Predictions of a model fitted to DFT for real and hypothetical materials (not calculations):

We ran ML-r2SCAN with HSE06 band edges on interstitial H in La2NiAg2PtF12 (P42nm) (in the growth that favours it most) (remark: further charges may be stable) and found that its defect formation energy with E_F halfway between the VBM and CBM is 1.6 eV.
We ran ML-DFT-r2SCAN on Co2 Hf1 Sn3 (I4/mmm, #139) and found that its estimated band gap is 0.0 eV.
When the junction between GaAs and In0.4375Al0.5Ga0.0625P, (110) orientation, at the in-plane lattice constant of GaAs is calculated with ML-HSE06 with spin–orbit coupling (remark: this method failed a lab check), the conduction band offset (second layer relative to the first layer) is 0.1 eV.
We ran ML-r2SCAN+rVV10 on a K (110)/SiO2 (0001) (quartz structure) stack (remark: this method failed a lab check) and found that its interfacial cleavage energy is 0.2 J/m2.
When amorphous Si63Hf37 oxide is calculated with ML-r2SCAN+rVV10 (remark: a learned potential made the glass), the mass density (ρ) is 4.6 g/cm3.
We ran ML-DFT-r2SCAN on a neutral Zn vacancy defect (VZn) in C3 Mo2 Sc4 Zn3 (C2/c, #15) (Zn-rich) and found that its formation energy E_f is 1.7 eV.
We ran ML-DFT-r2SCAN on Li1 Pb1 Se3 Sm1(1 0 0) (Pnma, #62) (from the bulk band edges) (remark: 4f levels left out) and found that its IP is 5.1 eV.
When the tetragonal InBi (001)/cuprite Cu2O (111) interface is calculated with ML-r2SCAN+rVV10 (remark: this method failed a lab check), the work of separation (WoS) is 0.9 J/m2.
We ran ML-HSE06 with spin–orbit coupling on In0.125Ga0.875As/AlAs on In0.125Ga0.875As(110) (remark: this method failed a lab check) and found that its conduction band offset (second layer relative to the first layer) is 0.4 eV.
We ran ML-r2SCAN+rVV10 on Hf0.43Sr0.33Zr0.24O1.67 glass (remark: a learned potential made the glass) and found that its per-atom formation energy is -3.6 eV/atom.
We ran ML-DFT-r2SCAN on amorphous Ir94Zr6 oxide (remark: a learned potential made the glass) and found that its static k value is 15.
We ran ML-r2SCAN+rVV10 with HSE06 band edges on trigonal SnS2 (0001) with a cubic GeTe (110) overlayer and found that its valence band offset (film relative to the substrate) is 2.2 eV.
When CsPdCl3 (Ibam) is calculated with ML-DFT-HSE06, the estimated band gap is 3.1 eV.
We ran ML-r2SCAN+rVV10 on La3 Sb4 Y1 (P21, #4) and found that its plasma energy is 0.9 eV.
When B2 HoMg (100) on trigonal Rb2PtC2 (10-10) is calculated with ML-r2SCAN+rVV10 with HSE06 band edges (remark: this method failed a lab check; 4f levels left out), the barrier height Φ_Bn is 0.3 eV.
We ran ML-DFT-r2SCAN on As4 Au2 F1 O18 Pr3 V2(2 0 -1) (P21/m, #11) and found that its E_surf is 0.5 J/m2.